# Machine-learning estimates for real and hypothetical materials (not simulated directly)

formula; symmetry; system; method; remark; result
GaAsP (6.25% P)/AlGaAs (68.75% Al), pseudomorphic on In0.0625Al0.9375As(001); -; -; ML-HSE06 with spin–orbit coupling; this method failed a lab check; hole barrier from GaAs0.9375P0.0625 into Al0.6875Ga0.3125As 0.40 eV
Ir4CaBaO8; P-31m, No. 162; -; ML-r²SCAN+U; without LO-TO splitting; highest optical phonon frequency at Γ 656 1/cm
Lu3Ca2N4; C2/m, No. 12; -; ML-r²SCAN; -; formation enthalpy -1.59 eV atom⁻¹
TiWN3; P4/nmm; -; ML-r²SCAN; -; predicted band gap 0.00 eV
SnS2(0001) [P-3m1]/Cs2PbCl6(111) [Fm-3m] junction; -; -; ML-r²SCAN+rVV10 with HSE06 band edges; -; hole barrier from SnS2 into Cs2PbCl6 0.49 eV
USn2Sm2O10; R-3m, No. 166; (01-15) surface; ML-r²SCAN; -; surface formation energy 1.05 J m⁻²
PtSiSb2; Pbcn; -; ML-r²SCAN+rVV10, from the Fermi surface; -; average unscreened plasma frequency 2.34 eV
TiGeF6; Fm-3m, No. 225; -; ML-r²SCAN; -; clamped-ion dielectric permittivity ε(∞) 2.74